# Approximate values from a learned model for materials that may not exist

We ran ML-r2SCAN+rVV10 and HSE06 on CsTmCoO3 (Cmcm) and found that its static dielectric constant ε$_0$ is 11.6.
We ran ML-r2SCAN and r2SCAN+rVV10 on NH4ScF4 (Pnma) and found that its static dielectric constant ε$_0$ is 7.2.
We ran ML-r2SCAN and r2SCAN+rVV10 on C$_6$H$_{16}$N$_6$O$_{10}$Zn (C2/c) and found that its static dielectric constant ε$_0$ is 4.57.
We ran ML-r2SCAN+U and HSE06 on Sr$_6$InCr(BO$_3$)$_6$ (R$\bar{3}$) and found that its static dielectric constant ε$_0$ is 9.6.
We ran ML-r2SCAN+U and HSE06 on MgMnFeO$_4$ (P4$_1$22) and found that its static dielectric constant ε$_0$ is 11.9.
We ran ML-r2SCAN meta-GGA on Ac$_4$V$_3$Rh$_3$O$_{18}$ (R$\bar{3}$c) and found that its static dielectric constant ε$_0$ is 25.5.
We ran ML-r2SCAN meta-GGA on ZnFe2O4 (R3m) and found that its static dielectric constant ε$_0$ is 17.6.
We ran ML-r2SCAN and r2SCAN+rVV10 on ordered Hg$_{0.5}$Cd$_{0.5}$S (Cm) and found that its static dielectric constant ε$_0$ is 14.2.
We ran ML-r2SCANh on BaBe(CN$_2$)$_2$ (I4/mcm) and found that its static dielectric constant ε$_0$ is 8.9.
We ran ML-r2SCAN and r2SCAN+rVV10 on GaPSe$_2$S$_2$ (P1) and found that its static dielectric constant ε$_0$ is 8.7.
We ran ML-r2SCAN meta-GGA on BaCuF$_4$ (I4/mcm) and found that its static dielectric constant ε$_0$ is 7.5.
When Y3Al4GaCu8Te16 (I-4) is calculated with ML-r2SCANh, the static dielectric constant ε$_0$ is 11.2.
When Pb$_2$YIn$_3$S$_8$ (C2/m) is calculated with ML-r2SCAN meta-GGA, the static dielectric constant ε$_0$ is 38.8.
When MgTi$_2$O$_2$(PO$_4$)$_2$ (P2$_1$/c) is calculated with ML-r2SCAN and HSE06, the static dielectric constant ε$_0$ is 11.2.
We ran ML-r2SCAN and r2SCAN+rVV10 on In$_2$S$_5$ (Cc) and found that its static dielectric constant ε$_0$ is 17.6.
When YBi$_2$O$_4$F (P4/mmm) is calculated with ML-r2SCAN meta-GGA, the static dielectric constant ε$_0$ is 29.2.
When Cs3RbLi2Rh2F12 (P21) is calculated with ML-r2SCAN+U and HSE06, the static dielectric constant ε$_0$ is 6.8.
We ran ML-r2SCAN meta-GGA on BiInSe$_3$ (P1) and found that its static dielectric constant ε$_0$ is 28.5.
When Sr(BrO3)2 (Cc) is calculated with ML-r2SCAN meta-GGA, the static dielectric constant ε$_0$ is 7.2.
We ran ML-r2SCAN meta-GGA on CsZn2(HVO4)(VO4) (P-1) and found that its static dielectric constant ε$_0$ is 7.0.
We ran ML-HSE06 hybrid DFT on Rb$_4$P$_2$S$_6$ (P2$_1$/c) and found that its static dielectric constant ε$_0$ is 6.43.
When Rb$_3$Ce$_2$NpS$_6$ (P4/nmm) is calculated with ML-r2SCAN meta-GGA, the static dielectric constant ε$_0$ is 12.7.
When copper germanate (Pm$\bar{3}$m) is calculated with ML-r2SCAN meta-GGA, the static dielectric constant ε$_0$ is 18.0.
When Na$_2$LaYF$_8$ (I$\bar{4}$m2) is calculated with ML-r2SCAN meta-GGA, the static dielectric constant ε$_0$ is 8.9.
When ZnGeSb3F15 (R3m) is calculated with ML-r2SCAN meta-GGA, the static dielectric constant ε$_0$ is 9.3.
When CaMgF$_4$ (Cmc2$_1$) is calculated with ML-r2SCAN meta-GGA, the static dielectric constant ε$_0$ is 9.2.
When BiAu3Sc4O12 (Im-3) is calculated with ML-r2SCAN meta-GGA, the static dielectric constant ε$_0$ is 36.3.
When YP2S6 (R3) is calculated with ML-r2SCAN and r2SCAN+rVV10, the static dielectric constant ε$_0$ is 8.3.
When ZrH$_4$N$_3$Na (P2$_1$) is calculated with ML-r2SCAN and r2SCAN+rVV10, the static dielectric constant ε$_0$ is 10.5.
When Mg$_2$AlGe$_2$P$_5$ (P2$_1$) is calculated with ML-r2SCAN meta-GGA, the static dielectric constant ε$_0$ is 10.2.
When PZT 60/40 (R3m) is calculated with ML-r2SCANh, the static dielectric constant ε$_0$ is 104.
We ran ML-r2SCAN meta-GGA on Lu$_{16}$O$_{15}$Se$_8$S (Cm) and found that its static dielectric constant ε$_0$ is 16.5.